Estimates, from a fitted model

Columns: ML-estimated band gap [eV]; ML-estimated formation enthalpy [eV atom⁻¹]; ML-estimated static dielectric constant; ML-estimated T_m [K]; ML-estimated bulk modulus B [gigapascals]
ScCuSe2 1.29 -1.27 18.1 1500 64
Ba13Li2SnSb6O7 1.16 -1.93 20.0 1500 42.0
Os0.9Pt0.1As2 (No. 58) 0.83 -0.31 27.5 1600 178
BaGa2Te4 (No. 140) 1.31 -0.92 11.5 1200 24.4
Ba5CdGa6Se13.8Te1.2 2.37 -1.37 10.9 1300 36.0
CsInBr3 2.32 -1.45 10.5 740 16.6
Cs2Mo2S2O11 3.38 -1.86 9.3 850 23.1
CaNiSO 1.25 -1.78 13.7 1600 68